Machine-learning estimates, not calculations

K2SnCl6 (111) covered by SrY2O4 (100) by ML-estimated r2SCAN+rVV10 → work of separation 0.41 J/m²
P-6m2 WN(10-12) on Im-3m Na(110) by ML-estimated r2SCAN+rVV10 → work of separation 1.53 J/m²
Fd-3m LaPt2(100) on Pnma CaTiO3(100) by ML-estimated r2SCAN+rVV10 (remark: this method failed a lab check: work of separation) → work of separation 1.34 J/m²
LaRhO3 (100) covered by Hf (10-11) by ML-estimated r2SCAN+rVV10 (remark: this method failed a lab check: work of separation) → work of separation 5.64 J/m²
Ca3SiO (100) covered by NaScO2 (10-14) by ML-estimated r2SCAN+rVV10 → work of separation 0.65 J/m²
F-43m Li2AgSb(100) on Imm2 SrSi6N8(100) by ML-estimated r2SCAN+rVV10 → work of separation 1.45 J/m²
Co2Si (001) covered by PdCoO2 (0001) by ML-estimated r2SCAN+rVV10 → work of separation 4.93 J/m²
AlInP2 (100) [zincblende (110)] covered by Ir (110) by ML-estimated r2SCAN+rVV10 (remark: this method failed a lab check: work of separation) → work of separation 3.42 J/m²
RbCl (100) covered by TeO2 (101) by ML-estimated r2SCAN+rVV10 → work of separation 0.41 J/m²
YPtSb (100) covered by SnO2 (110) by ML-estimated r2SCAN+rVV10 → work of separation 1.95 J/m²
Co (0001)/C49-type TiSi2 (001) by ML-estimated r2SCAN+rVV10 (remark: this method has passed no lab check, and failed one on pairs that react) → work of separation 3.97 J/m²
BaZnOS (010) covered by FeAs2 (101) by ML-estimated r2SCAN+rVV10 → work of separation 0.69 J/m²
RuTe2 (100) covered by MgTa2O6 (100) by ML-estimated r2SCAN+rVV10 → work of separation 0.58 J/m²
Pd (001)/Ti-terminated Ti3AlC2 (0001) by ML-estimated r2SCAN+rVV10 (remark: this method has passed no lab check, and failed one on pairs that react) → work of separation 5.76 J/m²
As (0001) covered by YB2 (10-11) by ML-estimated r2SCAN+rVV10 → work of separation 1.41 J/m²
Pnma Ir2Si(010) on R-3 Mo3Te4(10-11) by ML-estimated r2SCAN+rVV10 → work of separation 1.34 J/m²
Cr3C (001) covered by Li (110) by ML-estimated r2SCAN+rVV10 → work of separation 2.25 J/m²
Ta3B2 (100) covered by NbPd3 (101) by ML-estimated r2SCAN+rVV10 → work of separation 5.45 J/m²
Al (111) covered by Nb3Se4 (10-10) by ML-estimated r2SCAN+rVV10 → work of separation 1.4 J/m²
F-43m InP(111)B on P-3m1 Ge2As2Te5(0001) by ML-estimated r2SCAN+rVV10 → work of separation 0.48 J/m²
Na2O (110) covered by KBr (110) by ML-estimated r2SCAN+rVV10 → work of separation 0.49 J/m²
Ta2N (10-10) covered by TiSi2 (001) [Fddd] by ML-estimated r2SCAN+rVV10 → work of separation 3.78 J/m²
Cd (0001)/GaN (11−20) by ML-estimated r2SCAN+rVV10 (remark: this method failed its lab check) → work of separation 1.03 J/m²
CuAu (110) covered by FeNi3 (110) by ML-estimated r2SCAN+rVV10 → work of separation 3.22 J/m²